Estimated by a model fitted to DFT

With ML-predicted r2SCAN+rVV10, we obtain for a Pm3̄m Na₃OCl(110)/P2₁/c LaTaO₄(001) junction an interface separation energy of 1.4 J/m2. With ML-predicted r2SCAN+rVV10, we obtain for a Pm3̄m ScPt₃(110)/Pnma Pt₂Ge₃(001) junction an interface separation energy of 3.37 J/m2.